Neural-network predictions for real and hypothetical materials (not first-principles results)

| formula | space group | case | functional | remark | result |
|---|---|---|---|---|---|
| a-SiO2/a-HfO2 (oxide layer: 75% Be + 25% Pr) | - | - | ML-r²SCAN | a learned potential made the glass; this method failed a lab check; the HfO2 is largely crystalline | threshold shift -0.15 V |
| SrLaVO4 | I4mm | (101) surface, from the bulk band edges | ML-r2SCAN+U | - | ionization energy 2.6 eV |